P3$_1$21 BaZnO$_2$(10-10) on top of P3$_2$21 SiO$_2$(10-10)
functional: ML-r2SCAN+rVV10 with HSE06 band edges
valence offset (film less substrate): 2.3 eV

P-3m1 BaMg2As2(0001) on R-3m CuInO2(01-12)
functional: ML-r2SCAN+rVV10 with HSE06 band edges
valence offset (film less substrate): 0.8 eV

P4/nmm NdOBr(001) on Fm-3m AgCl(110)
functional: ML-r2SCAN+rVV10 with HSE06 band edges
remark: 4f levels left out
valence offset (film less substrate): -1.3 eV

F-43m CdTe(100) on top of Pmc2$_1$ ScAlN$_2$(010) [wurtzite (10-10)], fit 3
functional: ML-r2SCAN+rVV10 with HSE06 band edges
valence offset (film less substrate): 0.8 eV

Fm-3m K$_2$Se(111) on top of Fd-3m MgSc$_2$S$_4$(110)
functional: ML-r2SCAN+rVV10 with HSE06 band edges
valence offset (film less substrate): 1.5 eV

Ia-3 Sc$_2$O$_3$(100) on top of P4/nmm NdOBr(001)
functional: ML-r2SCAN+rVV10 with HSE06 band edges
remark: 4f levels left out
valence offset (film less substrate): 0.1 eV

Fm-3m CaF$_2$(110) on top of Cmcm Ta$_3$N$_5$(001), fit 2
functional: ML-r2SCAN+rVV10 with HSE06 band edges
valence offset (film less substrate): -4.7 eV

Fm-3m RbI(110) on top of F-43m AlSb(110)
functional: ML-r2SCAN+rVV10 with HSE06 band edges
valence offset (film less substrate): -2.6 eV

R-3m Bi$_2$Te$_2$S(0001) on top of Pnma BaI$_2$(001)
functional: ML-r2SCAN+rVV10 with HSE06 band edges
valence offset (film less substrate): 0.4 eV

P63/mmc AgAlO2(10-10) on R-3m RbErS2(0001)
functional: ML-r2SCAN+rVV10 with HSE06 band edges
remark: 4f levels left out
valence offset (film less substrate): -2.5 eV

Fd-3m ZnAl$_2$O$_4$(100) on top of Fd-3m MgB$_2$O$_4$(100), fit 2
functional: ML-r2SCAN+rVV10 with HSE06 band edges
valence offset (film less substrate): 0.3 eV

I4/mmm SrO$_2$(001) on top of I-42d CuGaS$_2$(110)
functional: ML-r2SCAN+rVV10 with HSE06 band edges
valence offset (film less substrate): -1.3 eV

Fdd2 PtF4(100) on R-3m AgScO2(01-12)
functional: ML-r2SCAN+rVV10 with HSE06 band edges
valence offset (film less substrate): -1.1 eV

Fdd2 PdF$_4$(100) on top of R3m InSe(0001)
functional: ML-r2SCAN+rVV10 with HSE06 band edges
valence offset (film less substrate): -2.0 eV

R-3c Ga2O3(01-12) on R-3 ZnPdF6(01-12)
functional: ML-r2SCAN+rVV10 with HSE06 band edges
valence offset (film less substrate): 0.8 eV

Fm-3m BaF$_2$(111) on top of R-3m Ge$_4$As$_2$Te$_7$(0001)
functional: ML-r2SCAN+rVV10 with HSE06 band edges
valence offset (film less substrate): -4.6 eV

Ia-3 Lu$_2$O$_3$(100) on top of P6$_3$/mmc MoTe$_2$(0001)
functional: ML-r2SCAN+rVV10 with HSE06 band edges
valence offset (film less substrate): -1.7 eV

I4/mmm Th$_2$N$_2$Te(101) on top of P6$_3$/mmc BN(0001)
functional: ML-r2SCAN+rVV10 with HSE06 band edges
valence offset (film less substrate): 3.6 eV

Fm-3m Rb$_2$SnCl$_6$(110) on top of R-3m RbTbSe$_2$(0001)
functional: ML-r2SCAN+rVV10 with HSE06 band edges
remark: 4f levels left out
valence offset (film less substrate): -3.5 eV

C2/c BiO$_2$(100) on top of Fdd2 PtF$_4$(110)
functional: ML-r2SCAN+rVV10 with HSE06 band edges
valence offset (film less substrate): 1.0 eV

R-3m CuCrO$_2$(1-102) on top of P3$_1$21 Te(10-10)
functional: ML-r2SCAN+rVV10 with HSE06 band edges
valence offset (film less substrate): -1.0 eV

P4/nmm WO$_3$(001) on top of Pbca PdSe$_2$(001)
functional: ML-r2SCAN+rVV10 with HSE06 band edges
valence offset (film less substrate): -2.1 eV

Fm-3m HfO$_2$(110) on top of P4/n SrBr$_2$(001)
functional: ML-r2SCAN+rVV10 with HSE06 band edges
valence offset (film less substrate): -0.2 eV

Pbam PbZrO$_3$(011) on top of P-3m1 SnSe$_2$(0001), fit 2
functional: ML-r2SCAN+rVV10 with HSE06 band edges
valence offset (film less substrate): -0.1 eV

F-43m SiGe(110) on I-4 ZnAl2Te4(100), fit 3
functional: ML-r2SCAN+rVV10 with HSE06 band edges
valence offset (film less substrate): 0.8 eV

I4/mmm Ca$_4$Sb$_2$O(001) on top of P4$_2$/mnm MgF$_2$(100)
functional: ML-r2SCAN+rVV10 with HSE06 band edges
valence offset (film less substrate): 6.8 eV

Fddd Sc$_2$Se$_3$(001) on top of P3$_1$21 Se(10-10), fit 2
functional: ML-r2SCAN+rVV10 with HSE06 band edges
valence offset (film less substrate): 0.2 eV

P4/nmm LiOH(001) on top of P2$_1$/c Ba$_2$TiO$_4$(10-1)
functional: ML-r2SCAN+rVV10 with HSE06 band edges
valence offset (film less substrate): -0.7 eV

I-42d CuAlS$_2$(101) on top of I-42d CuInS$_2$(110)
functional: ML-r2SCAN+rVV10 with HSE06 band edges
valence offset (film less substrate): -0.3 eV

P4/nmm WO$_3$(001) on top of R-3m GaGeTe(0001)
functional: ML-r2SCAN+rVV10 with HSE06 band edges
valence offset (film less substrate): -2.5 eV

Ia-3 AgSbF$_6$(110) on top of Pn-3m SiC$_2$N$_4$(110)
functional: ML-r2SCAN+rVV10 with HSE06 band edges
valence offset (film less substrate): -0.6 eV

Pnma Li$_3$PO$_4$(101) on top of P6$_3$/mmc YSF(10-10)
functional: ML-r2SCAN+rVV10 with HSE06 band edges
valence offset (film less substrate): -1.5 eV